Neither calculated nor measured, every value below is a machine-learned model's estimate of what the named method would find. Some random noise has been added.

The surrogate r²SCAN number for the interfacial segregation energy of hafnium at an interstitial site located at the Si(110)/LaSn3 boundary (remark: an idealized interface) is about -1.9 eV.
For an overlayer of NiAl(110) on Ta-ended CuAl2-structured Ta2B(001) with 3.7e14 atoms/cm² of chlorine at the buried interface (remark: this method has passed no lab check, and failed one on pairs that react), we find the surrogate r2SCAN+rVV10 relaxed film-substrate work of separation to be 0.79 J m⁻².
What does surrogate r²SCAN give for the energy of segregation (dopant at the optimal interface site minus dopant in the semiconductor) of an extra oxygen atom between lattice sites at the plane of contact between CuSe2 and Si(001) (remark: an idealized interface)? about -0.5 eV.
If you need the incremental interstitial binding energy for interstitial iron attached to the vacancy-dopant cluster Sb2V in diamond-cubic Ge (Fd-3m) (remark: all defects neutral), surrogate HSE06 gives 2.9 eV.
With exchange and correlation described by surrogate HSE06, the complex binding energy (neutral pair from neutral constituents, isolated defects minus complex) for Ni on Ga's site next to interstitial Cr in β-Ga2O3 (C2/m) is about 3.0 eV.
Next is the B_{Cd}–Ru_{i} pair in cadmium telluride, where surrogate HSE06 puts the binding energy (positive if they attract) (between neutral defects) at 2.53 eV.
The pairing energy for neutral pair from neutral constituents (isolated defects minus complex) obtained with surrogate HSE06 for the complex formed by a W-on-Al substitution and Co at an interstitial site in θ-Al₂O₃ is about 2.70 eV.
Surrogate HSE06 | a complex of a substitutional Te impurity and a substitutional N impurity in diamond cubic silicon (No. 227) | binding energy (positive if they attract) (between neutral defects) | 2.4 eV
The value we adopt for the surrogate r2SCAN+rVV10 work of separation of the W(110)/B-type pentoxide-structured Nb2O5(110) junction incorporating 13.6 atoms/nm² of carbon (remark: this method failed a lab check: a work of adhesion's change between two substrates) is about 0.9 J m⁻².
For reference, the surrogate r2SCAN+rVV10 relaxed work of separation (cost per unit area of detaching the film, with the impurity on the more favourable face) for an interface holding boron at a coverage of 1/2 ML between Ta(110) and TiSi2(010) (C54 type) (remark: this method has passed no lab check, and failed one on pairs that react) is about 4.62 J m⁻².
[surrogate r2SCAN+rVV10] The impurity-modified work of separation for the Pd(111)/delafossite-structured PdCoO2(01-12) boundary decorated with 13.5 atoms of nitrogen per square nanometre (remark: this method has passed no lab check, and failed one on pairs that react) is about 0.5 J m⁻².
